compound, symmetry, method, result
ScPSe4, "P-1, #2", ML-r2SCAN meta-GGA, mean linear thermal expansion at 300 K 16.1 ppm/K
Eu4V5Ga6Ge5, "Pm, #6", "ML-r²SCAN, quasi-harmonic to first order", mean linear thermal expansion at 300 K by r2SCAN 13.1 10⁻⁶/K
LuN, "P6_3/mmc, #194", "ML-r²SCAN, quasi-harmonic to first order", mean linear thermal expansion at 300 K by r2SCAN 6.4 10⁻⁶/K
Al4SiN4, "P6_3mc, #186", ML-r2SCAN meta-GGA, mean linear thermal expansion at 300 K 4.0 ppm/K
Ta2V3Ru, "P6_3/mmc, #194", "ML-r²SCAN+rVV10, quasi-harmonic to first order", mean linear thermal expansion at 300 K by r2SCAN 5.4 10⁻⁶/K
Ti2O, P-3m1, ML-r2SCAN meta-GGA, mean linear thermal expansion at 300 K 7.5 ppm/K
CoCuGe2Te2P2, Pca21, "ML-r²SCAN+rVV10, quasi-harmonic to first order", mean linear thermal expansion at 300 K by r2SCAN 9.3 10⁻⁶/K
CdMgO2, "R-3m, #166", "ML-r²SCAN, quasi-harmonic to first order", mean linear thermal expansion at 300 K by r2SCAN 11.9 10⁻⁶/K
Gd2O2IBr, P4mm, "ML-r²SCAN, quasi-harmonic to first order", mean linear thermal expansion at 300 K by r2SCAN 16.4 10⁻⁶/K
Ca2Pd3P3, Immm, "ML-r²SCAN, quasi-harmonic to first order", mean linear thermal expansion at 300 K by r2SCAN 14.3 10⁻⁶/K
TiNb2N4, P63/mmc, "ML-r²SCAN, quasi-harmonic to first order", mean linear thermal expansion at 300 K by r2SCAN 6.8 10⁻⁶/K
Y3Mg4AgPt9, "Cmc2_1, #36", "ML-r²SCAN, quasi-harmonic to first order", mean linear thermal expansion at 300 K by r2SCAN 11.4 10⁻⁶/K
Ti2Pt2SnSb, "P-4m2, #115", "ML-r²SCAN, quasi-harmonic to first order", mean linear thermal expansion at 300 K by r2SCAN 7.7 10⁻⁶/K
Fe2HfGe, "Fm-3m, #225", "ML-r²SCAN, quasi-harmonic to first order", mean linear thermal expansion at 300 K by r2SCAN 8.2 10⁻⁶/K
gallium beta-alumina (GaAl11O17), -, "ML-r²SCAN, quasi-harmonic to first order", mean linear thermal expansion at 300 K by r2SCAN 5.4 10⁻⁶/K
ScZrSi2, "Amm2, #38", "ML-r²SCAN, quasi-harmonic to first order", mean linear thermal expansion at 300 K by r2SCAN 8.4 10⁻⁶/K